Estimates, from a fitted model

Dy<sub>3</sub>ScWO<sub>9</sub> (#143) shows an ML-estimated lattice constant of around 10.56 Å.